Crystal, Symmetry, Theory, Debye temperature [K]
monoclinic ZrTi3V8O28, "P2_1, #4", ML-r²SCAN, 438